Surrogate-model predictions

P-4m2 HgCdTe2(001) [zincblende (100)] on Pm-3m KHgF3(100) by estimated r2SCAN+rVV10 -> work of separation 0.72 J/m²
film of cubic TiIr$_{3}$(111) on cubic YH$_{2}$(111) by estimated r2SCAN+rVV10 -> work of separation 2.98 J/m²
film of rock-salt NbN(100) on tetragonal RbAlF$_{4}$(001) by estimated r2SCAN+rVV10 (remark: this method failed a lab check: work of separation) -> work of separation 0.21 J/m²
film of rhombohedral HgIn(11$\bar{2}$0) on tetragonal CoPt(101) by estimated r2SCAN+rVV10 -> work of separation 2.26 J/m²
film of antifluorite Ir$_{2}$P(111) on hexagonal AuSn(0001) by estimated r2SCAN+rVV10 -> work of separation 2.33 J/m²
P-3m1 Ni2In3(10-10) on P63/mcm Ti5Si3(10-10) by estimated r2SCAN+rVV10 -> work of separation 3.42 J/m²
film of C11b TaNi$_{2}$(001) on rhombohedral Ti$_{8}$C$_{5}$(01$\bar{1}$2) by estimated r2SCAN+rVV10 -> work of separation 4.6 J/m²
film of tetragonal Sn(110) on cubic V$_{3}$Si(100) by estimated r2SCAN+rVV10 -> work of separation 2.88 J/m²
film of γ-Ni(111) on cubic Ge(111) by estimated r2SCAN+rVV10 (remark: this method failed a lab check: work of separation) -> work of separation 2.8 J/m²
film of fluorite-type PtIn$_{2}$(110) on marcasite-type OsSb$_{2}$(010) by estimated r2SCAN+rVV10 (remark: this method failed a lab check: work of separation) -> work of separation 1.45 J/m²
film of cubic Sc$_{2}$O$_{3}$(100) on cubic CaO(100) by estimated r2SCAN+rVV10 -> work of separation 1.27 J/m²
film of orthorhombic SrSn(010) on monoclinic In$_{2}$Ge$_{2}$O$_{7}$(010) by estimated r2SCAN+rVV10 (remark: this method failed a lab check: work of separation) -> work of separation 1.89 J/m²
film of cubic CuBr(110) on tetragonal BaTe$_{2}$(112) by estimated r2SCAN+rVV10 -> work of separation 0.58 J/m²
film of orthorhombic GdAlO$_{3}$(110) on α-GaGeTe(0001) by estimated r2SCAN+rVV10 -> work of separation 0.34 J/m²
film of monoclinic TaS$_{3}$(10$\bar{1}$) on CrB-type NiB(010) by estimated r2SCAN+rVV10 -> work of separation 0.68 J/m²
film of cubic YSe(100) on cubic CdS(110) by estimated r2SCAN+rVV10 (remark: this method failed a lab check: work of separation) -> work of separation 0.9 J/m²
film of cubic SrTiO$_{3}$(100) on cubic GeTe(100) by estimated r2SCAN+rVV10 -> work of separation 0.6 J/m²
film of tetragonal TiAl$_{3}$(101) on cubic PbS(111) by estimated r2SCAN+rVV10 (remark: this method failed a lab check: work of separation) -> work of separation 1.38 J/m²
film of cubic BaS(100) on trigonal SnSe$_{2}$(0001) by estimated r2SCAN+rVV10 -> work of separation 0.41 J/m²
film of cubic LaPb$_{3}$(110) on TaN(10$\bar{1}$0) (P$\bar{6}$2m) by estimated r2SCAN+rVV10 -> work of separation 2.51 J/m²
film of body-centered cubic V(100) on cubic NaF(100) by estimated r2SCAN+rVV10 (remark: this method failed a lab check: work of separation) -> work of separation 0.36 J/m²
film of Pd(111) on SiC(11$\bar{2}$0) (4H structure) by estimated r2SCAN+rVV10 (remark: this method failed its lab check) -> work of separation 3.76 J/m²
P4/nmm CuMnAs(100) on P63mc InN(11-20) by estimated r2SCAN+rVV10 (remark: this method failed a lab check: work of separation) -> work of separation 1.83 J/m²
film of full-Heusler Co$_{2}$MnGe(111) on trigonal SrGeTeO$_{6}$(11$\bar{2}$0) by estimated r2SCAN+rVV10 (remark: this method failed a lab check: work of separation) -> work of separation 2.4 J/m²
R32 Ni3Se2(10-11) on Fd-3m YIr2(100) by estimated r2SCAN+rVV10 -> work of separation 2.26 J/m²
film of tetragonal NbAs(001) on NaCl-type InTe(100) by estimated r2SCAN+rVV10 -> work of separation 2.61 J/m²
film of hexagonal Tc(0001) on rhombohedral MoS$_{2}$(0001) by estimated r2SCAN+rVV10 (remark: this method failed a lab check: work of separation) -> work of separation 1.61 J/m²
film of tetragonal Ir$_{3}$Si(110) on rhombohedral Bi(0001) by estimated r2SCAN+rVV10 -> work of separation 2.48 J/m²
film of hexagonal Nb$_{3}$Se$_{4}$(10$\bar{1}$0) on cubic CuI(110) by estimated r2SCAN+rVV10 (remark: this method failed a lab check: work of separation) -> work of separation 0.73 J/m²
film of tetragonal MoO$_{2}$(100) on cubic Mo$_{3}$Ga(110) by estimated r2SCAN+rVV10 -> work of separation 2.99 J/m²
film of CsCl-type VTc(100) on orthorhombic Hf$_{3}$AlN(021) by estimated r2SCAN+rVV10 -> work of separation 5.36 J/m²
film of tetragonal CuAl$_{2}$(211) on rhombohedral CdCl$_{2}$(0001) by estimated r2SCAN+rVV10 (remark: this method failed a lab check: work of separation) -> work of separation 0.27 J/m²